Estimates for ideal, clean interfaces

{"formula": "P6_3/mmc Tm (10-10)/Fm-3m TiN (100) junction", "xc": "surrogate r²SCAN+rVV10", "interfacial work of separation [J/m^2]": 2.41}
{"formula": "I-43d Sc4C3 (110)/Pm-3m K3OI (110) junction", "xc": "surrogate r²SCAN+rVV10", "interfacial work of separation [J/m^2]": 1.21}
{"formula": "P6_3/mmc Hf (10-10)/R-3m MgCN2 (01-12) junction", "xc": "surrogate r²SCAN+rVV10", "remark": "this method failed a lab check: work of separation", "interfacial work of separation [J/m^2]": 1.79}
{"formula": "F-43m AlAs (110)/P2_1/m Bi2In4S9 (100) junction", "xc": "surrogate r²SCAN+rVV10", "interfacial work of separation [J/m^2]": 0.8}
{"formula": "Pnma YScO3 (001)/Fd-3m ZnCr2O4 (110) junction", "xc": "surrogate r²SCAN+rVV10", "interfacial work of separation [J/m^2]": 2.94}
{"formula": "Pm-3m ScF3 (110)/Fm-3m Cs2ZrCl6 (110) junction", "xc": "surrogate r²SCAN+rVV10", "interfacial work of separation [J/m^2]": 0.31}
{"formula": "I-42m Cu2ZnGeSe4(001) on I4/mmm BaO2(001)", "xc": "surrogate r²SCAN+rVV10", "interfacial work of separation [J/m^2]": 0.59}
{"formula": "R-3m PtTe(0001) on R-3m CuRhO2(01-12)", "xc": "surrogate r²SCAN+rVV10", "remark": "this method failed a lab check: work of separation", "interfacial work of separation [J/m^2]": 1.04}